Predictions of a model fitted to DFT (not calculations).

ML-r2SCAN run on monoclinic AgCu₃P₈ in Pc, #7 finished: electron effective mass = 0.45 m0
ML-r2SCAN+D3 run on a-Ge₃₇S₃₄Te₂₂Si₇ (remark: a learned potential made the glass) finished: formation energy per atom = -0.16 eV per atom
ML-r2SCAN+rVV10 with HSE06 band edges run on Al₃Sc(111)/ZrO₂(110) (polar orthorhombic hafnia structure) interface finished: Schottky barrier height for electrons = 1.42 eV
ML-r2SCAN+rVV10 run on Mo(111)/1L α-In₂Se₃ (octahedral In down) contact finished: unrelaxed W_sep = 4.28 J m-2
ML-r2SCAN+rVV10 run on Po3SiO in Cmcm finished: rigidity modulus = 13.3 GPa
ML-r2SCAN run on orthorhombic AlCu₄Si in Cmcm, #63 finished: enthalpy of formation = -0.07 eV per atom
ML-r2SCAN run on cubic AuCu₂Ca₁₁Sr₃ in I4̄3m, #217 finished: B_0 = 20.0 GPa
ML-r2SCAN with HSE06's shift run on amorphous Si80Al20 oxynitride with 82% N (remark: a learned potential made the glass; this method failed a lab check) finished: predicted Tauc gap = 4.74 eV
ML-r2SCAN+rVV10 run on triclinic (N₂H₅)₂(C₂N₈) in P1̄, #2 finished: B_0 = 20.2 GPa
ML-r2SCAN run on Mn-doped Cu at 500 K finished: free energy change per solute atom on segregation from the bulk to grain boundaries = -0.24 eV
ML-r2SCAN+rVV10 with HSE06 band edges run on monolayer WSi2N4 on Pb(110) (remark: this method failed a lab check) finished: Schottky barrier height for electrons = 0.63 eV
ML-r2SCAN run on trigonal Sn₂Ag₆TlSb₃ in P31c, #159, (112̄0) surface plane finished: surface energy γ = 0.47 J m-2